Crystal	Symmetry	Functional	Remark	Result
HfFeRhMn	F-43m	ML-r²SCAN	without LO-TO splitting	highest-frequency Γ mode without LO–TO splitting 227 cm-1
GaSb/GaAs$_{0.75}$P$_{0.25}$ heterojunction grown on InAs(110)	-	ML-HSE06 + SOC	this method failed a lab check	valence band lineup (GaSb measured from GaAs$_{0.75}$P$_{0.25}$) 0.39 eV
SmRuGe	I4/mmm, #139	ML-r²SCAN	-	shear modulus of elasticity 53 GPa
amorphous Si–Lu–O (21.7 at.% Si, 13.9 at.% Lu and 64.3 at.% O)	-	ML-r²SCAN with HSE06's shift	a learned potential made the glass; this method failed a lab check	estimated E$_{Tauc}$ 6.26 eV
FeGaB glass (atomic ratio Fe:Ga:B = 42:34:24)	-	ML-r²SCAN	a learned potential made the glass; the modulus is about 15% above a fully relaxed glass's	Young's modulus E 132 GPa
rubidium chromate	I4/mmm, #139	ML-r²SCAN	-	static relative permittivity 6.6
InSe monolayer on a V (110) electrode	-	ML-r²SCAN+rVV10	-	work of separation without relaxation 4.69 J/m^2
PtS$_{2}$ monolayer on a Re (0001) electrode	-	ML-r²SCAN+rVV10	-	work of separation without relaxation 1.95 J/m^2